Estimates, from a fitted model

Columns: ML-estimated band gap [eV]; ML-estimated Debye temperature [K]; ML-estimated compression modulus [gigapascals]; ML-estimated linear expansion coefficient [ppm/K]
LiAlP2Te6 = 1.4 170 24.9 19.5
ZnCu1.95Si0.6336Sn0.0064Ge0.37Se4 = 1.7 270 71 10.0
Sc2CaS3.94O0.06 = 2.5 390 80 12.0
monoclinic Ce2Te7Br0.04Cl1.96O17 (P2/c, monoclinic) = 3.1 260 40.4 14.5
Sr0.85CdHg0.15GeS4 = 3.0 240 42.3 11.6
Te0.6S0.05Se0.315As0.035Pb = 0.31 170 43.6 20.1
RhP0.3As0.7O4 = 2.1 420 92 7.2
CrGaBiO6 = 2.2 350 95 9.4
Zn6S5Br2 = 2.9 260 42.2 13.7
ScTl2I2NO10 = 3.6 210 33.9 27.0
ZnCu0.8Cd2.2Se2Cl4 = 2.3 190 36.9 14.9
K2Gd2Sb1.8V0.2Se9 = 1.3 170 27.6 20.5
Na4Zr3S15 = 2.3 270 32.7 20.8
cubic Cu0.74Mg0.26O (Fm-3m, cubic) = 1.3 470 122 11.9
Ba3LiBi2O9 = 2.1 310 90 15.9
Al5As3Se3 = 2.1 290 49.0 7.2
hexagonal Ni0.1Zn0.9O (P63mc, hexagonal) = 3.3 420 144 5.3
Cs0.06K0.94Cd4Ga5Se12 = 2.2 190 32.1 10.2
Ba6In2GeSe11 = 2.1 190 36.3 14.6
LuIr0.5Rh0.5O3 = 1.7 350 204 7.4
ZnLu2S4 = 2.7 270 77 7.9
BaCeCuTe3 = 1.3 170 35.7 15.0
As4Ga4SZn = 1.6 330 74 7.1
tetragonal Mg0.9Ni0.1Cd2ZnTe4 (I-4, tetragonal) = 1.9 180 40.8 6.4
Ge2.7Si0.3H2 = 1.7 270 28.9 15.7
Pb0.9Sn0.1S = 0.51 200 50 21.1
Cu3SiSe3 (Pnma) = 1.7 240 60 14.2
Cu2CdGeO2Se2 = 1.6 240 67 9.8
Be3Ga2N4 = 4.0 820 198 7.3
Fe0.153Tl0.017ZrSe2 = 0.50 230 47.6 12.9
GaSiSe = 1.8 260 38.2 8.6
LaPdBi = 0.08 210 76 13.4